A fitted model's guesses for real and hypothetical materials (not first-principles results).

ML-r²SCAN with HSE06 band edges predicts that the point defect As_Se in monoclinic FeSbSe (P21/c) (growth conditions most conducive to defect formation) (remark: further charges may be stable) has a formation energy with Fermi level in mid gap of 0.26 eV.
an ML model of the study of a defect (r²SCAN+rVV10, against HSE06's band edges, with one trapped carrier's self-interaction removed) predicts that P on S's site in AgCuGaBS4 (P2221) (remark: further charges may be stable) has a defect's formation energy in mid-gap, under the growth that favours it of 0.82 eV.
ML-r²SCAN+rVV10 with HSE06 band edges predicts that Cr vacancy in SiCr4Se8 (F-43m) (in the growth that favours it most) (remark: further charges may be stable) has a formation energy with Fermi level in mid gap of 1.64 eV.
ML-r²SCAN with HSE06 band edges gives Zn on H's site in HZnO (I4/mmm) (in the growth that favours it most) (remark: further charges may be stable) a formation energy with Fermi level in mid gap of 0.99 eV.
ML-r²SCAN with HSE06 band edges gives the point defect Al_Ti in rhombohedral MgTiO3 (R-3) (growth conditions most conducive to defect formation) (remark: further charges may be stable) a formation energy with Fermi level in mid gap of 0.57 eV.
ML-r²SCAN with HSE06 band edges predicts that C on O's site in BaAl2(P2O7)2 (P-1) (in the growth that favours it most) (remark: further charges may be stable) has a formation energy with Fermi level in mid gap of 5.27 eV.
ML-r²SCAN with HSE06 band edges predicts that the point defect Cl_O in orthorhombic MgNb2O6 (Pbcn) (growth conditions most conducive to defect formation) (remark: further charges may be stable) has a formation energy with Fermi level in mid gap of 0.92 eV.
an ML model of the study of a defect (r²SCAN+rVV10, against HSE06's band edges) gives the point defect H_i in tetragonal ordered In0.25Ga0.5Al0.25As (I-42m) (remark: further charges may be stable) a defect's formation energy in mid-gap, under the growth that favours it of 2.01 eV.
ML-r²SCAN with HSE06 band edges gives the point defect Se_Mg in monoclinic ordered MgTe0.5Se0.5 (Cm) (growth conditions most conducive to defect formation) (remark: further charges may be stable) a formation energy with Fermi level in mid gap of 2.56 eV.
ML-r²SCAN with HSE06 band edges gives the point defect Sc_i in orthorhombic ScCO3 (Pnma) (growth conditions most conducive to defect formation) (remark: further charges may be stable) a formation energy with Fermi level in mid gap of 5.24 eV.
ML-r²SCAN with HSE06 band edges predicts that the point defect H_O in Aurivillius-phase Bi2W2O9 (Pbcn) (growth conditions most conducive to defect formation) (remark: further charges may be stable) has a formation energy with Fermi level in mid gap of -0.12 eV.
ML-r²SCAN with HSE06 band edges predicts that the point defect Rh_i in monoclinic SrCuSbOSe2 (P21/m) (growth conditions most conducive to defect formation) (remark: further charges may be stable) has a formation energy with Fermi level in mid gap of 2.59 eV.
ML-r²SCAN with HSE06 band edges gives N on Sb's site in InSbO4 (P21/c) (in the growth that favours it most) (remark: further charges may be stable) a formation energy with Fermi level in mid gap of 7.08 eV.
ML-r²SCAN with HSE06 band edges predicts that As vacancy in AsVO4 (Cmcm) (in the growth that favours it most) (remark: further charges may be stable) has a formation energy with Fermi level in mid gap of 3.70 eV.
ML-r²SCAN with HSE06 band edges gives Ga on Mg's site in MgZnS2 (Pmc21) (in the growth that favours it most) (remark: further charges may be stable) a formation energy with Fermi level in mid gap of -0.27 eV.
ML-r²SCAN with HSE06 band edges predicts that the point defect Mg_V in monoclinic ordered Ta0.75Nb0.25VO5 (Pm) (growth conditions most conducive to defect formation) (remark: further charges may be stable) has a formation energy with Fermi level in mid gap of 3.76 eV.
ML-r²SCAN with HSE06 band edges gives the point defect Nb_Zr in tetragonal ordered Zr0.75Ti0.25O2 (I-42m) (growth conditions most conducive to defect formation) (remark: further charges may be stable) a formation energy with Fermi level in mid gap of -0.30 eV.
ML-r²SCAN with HSE06 band edges gives the point defect Y_Lu in cubic Y3Lu5O12 (Ia-3d) (growth conditions most conducive to defect formation) (remark: further charges may be stable) a formation energy with Fermi level in mid gap of -0.08 eV.
ML-r²SCAN with HSE06 band edges predicts that Mg on Cu's site in Cu2ZnGeS4 (I-42m) (in the growth that favours it most) (remark: further charges may be stable) has a formation energy with Fermi level in mid gap of 0.80 eV.
ML-r²SCAN with HSE06 band edges predicts that the point defect Co_i in NbFeSb half-Heusler (growth conditions most conducive to defect formation) (remark: further charges may be stable) has a formation energy with Fermi level in mid gap of 2.46 eV.
an ML model of the study of a defect (r²SCAN, against HSE06's band edges) gives the point defect Y_Se in orthorhombic CsYMnSe3 (Cmcm) (remark: further charges may be stable) a defect's formation energy in mid-gap, under the growth that favours it of 3.95 eV.
an ML model of the study of a defect (r²SCAN, against HSE06's band edges) gives the point defect C_N in orthorhombic Zn2GaTaN4 (Pbca) (remark: further charges may be stable) a defect's formation energy in mid-gap, under the growth that favours it of 2.26 eV.
ML-r²SCAN with HSE06 band edges gives the point defect N_Sn in monoclinic SnN2O6 (P21) (growth conditions most conducive to defect formation) (remark: further charges may be stable) a formation energy with Fermi level in mid gap of 2.95 eV.
ML-r²SCAN with HSE06 band edges gives the point defect Fe_Sc in rhombohedral Sc3GaO6 (R-3) (growth conditions most conducive to defect formation) (remark: further charges may be stable) a formation energy with Fermi level in mid gap of 0.59 eV.
ML-r²SCAN with HSE06 band edges gives the point defect Ni_Cu in hexagonal Np3CuSnTe7 (P63) (growth conditions most conducive to defect formation) (remark: further charges may be stable) a formation energy with Fermi level in mid gap of 0.56 eV.
ML-r²SCAN with HSE06 band edges predicts that the point defect H_i in orthorhombic CaGa4O7 (Pmn21) (growth conditions most conducive to defect formation) (remark: further charges may be stable) has a formation energy with Fermi level in mid gap of -0.18 eV.
ML-r²SCAN+rVV10 with HSE06 band edges predicts that Se on Zn's site in ZnSe (F-43m) (in the growth that favours it most) (remark: further charges may be stable) has a formation energy with Fermi level in mid gap of 1.85 eV.
ML-r²SCAN with HSE06 band edges predicts that the point defect Mg_La in orthorhombic La3GaO6 (Cmc21) (growth conditions most conducive to defect formation) (remark: further charges may be stable) has a formation energy with Fermi level in mid gap of 1.08 eV.
an ML model of the study of a defect (r²SCAN, against HSE06's band edges) predicts that the point defect H_i in rhombohedral CrBiO3 (R3m) (remark: further charges may be stable) has a defect's formation energy in mid-gap, under the growth that favours it of 1.04 eV.
ML-r²SCAN with HSE06 band edges gives the point defect Sr_Ag in tetragonal BaAgSeF (P4/nmm) (growth conditions most conducive to defect formation) (remark: further charges may be stable) a formation energy with Fermi level in mid gap of 2.11 eV.
an ML model of the study of a defect (r²SCAN, against HSE06's band edges) gives the point defect H_i in trigonal Y2Sc4AlBN8 (P-3m1) (remark: further charges may be stable) a defect's formation energy in mid-gap, under the growth that favours it of 0.15 eV.
an ML model of the study of a defect (r²SCAN, against HSE06's band edges) predicts that the point defect Mn_Hf in monoclinic HfSO4 (Cc) (remark: further charges may be stable) has a defect's formation energy in mid-gap, under the growth that favours it of 0.31 eV.